Learned estimates of DFT results for materials that may not exist (not calculations)

Q: What does ML-r²SCAN give for Ca3Cu2Al9 (Immm)?
A: The lowest plasmon frequency is 13.7 eV.

Task: estimate the ML-r²SCAN result for SrLaAl (I4mm).
Answer: width of the hyperbolic region 0.000 eV

Q: What does ML-r²SCAN give for Ca2Sm3Tl3 (I-4m2)?
A: The crystallographic density Dx is 7.89 g/cc.

Q: What does ML-r²SCAN+rVV10 give for Mg6SnTeSe11 (C2)?
A: The crystallographic density Dx is 4.25 g/cc.

Q: What does ML-r²SCAN+rVV10 give for a TiAl(101) coating on Mo-terminated Mo2B(001) (remark: this method failed a lab check)?
A: The adhesion energy Wad (capped at twice the metal's surface energy) is 4.18 J m-2.

Q: What does ML-r²SCAN+rVV10 give for La6SbAs2Se3 (C2/m)?
A: The bulk resistivity times mean free path along the axis where the product is largest is 28.2 ×10⁻¹⁶ Ω m².

Task: estimate the ML-r²SCAN+rVV10 result for the V_Mn^{×} defect in SrMn2Sb2 (P-3m1) (manganese-rich environment).
Answer: change in total magnetization 4.50 μB

Q: What does ML-r²SCAN shifted to the HSE06 gap give for CaZrTa2O8 (I-4m2)?
A: The index of refraction at 589 nm for light polarized perpendicular to the c-axis is 2.03.